# ML estimates for real and hypothetical materials (not calculations)

ML-DFT-r2SCAN gives Ca2CuPb2Br8F2 (Pmm2) (remark: without LO-TO splitting) a top zone-centre optical mode of 374 1/cm.
ML-DFT-HSE06 predicts that orthorhombic YMoN₃(010) surface (Ama2, no. 40) (from the bulk band edges) has a valence band maximum below the vacuum level of 6.34 eV.
ML-DFT-r2SCAN gives hexagonal ScPd₅(112̄1) surface (P6̄2m, no. 189) a surface energy σ of 1.58 J m⁻².
ML-DFT-r2SCAN predicts that the (110) surface of Y3Bi (Cmcm) has a surface energy σ of 0.93 J m⁻².
ML-DFT-r2SCAN gives triclinic strontium lithium nitridoaluminate (P1̄, no. 2) a static dielectric constant κ of 13.7.
ML-r2SCAN+rVV10 gives trigonal Ti₃Bi₃Te₇Se₁₁ (P3m1, no. 156) a free-carrier plasma frequency of 1.22 eV.
ML-DFT-r2SCAN predicts that orthorhombic LiTa₁₂O₁₂ (Pmm2, no. 25) has a resistivity ρ at 300 K of 48 μΩ-cm.
ML-r2SCAN+rVV10 gives monolayer WS2 on Sb(0001) a work of adhesion W_adh for rigid separation of 0.25 J m⁻².
ML-r2SCAN+rVV10 gives orthorhombic Ti₁₂Te₁₅Se₄S₅ (Pmm2, no. 25) a K0 of 31.2 GPa.
ML-DFT-r2SCAN gives (Ba,Te)Ox-inserted amorphous SiO₂/HfO₂ (inserted cations: 75% Ba, 25% Te) (remark: a learned potential made the glass; this method failed a lab check; the HfO2 is largely crystalline) a ΔVth of -1.191 V.
ML-DFT-r2SCAN gives amorphous As53La28Al19 oxynitride with 20% N (remark: a learned potential made the glass) an estimated Eg including tail states of 2.98 eV.
ML-r2SCAN, quasi-harmonic to first order predicts that monoclinic BaSrPd₃O₈ (C2/m, no. 12) has a mean linear thermal expansion coefficient at room temperature from r2SCAN of 6.9 ppm/K.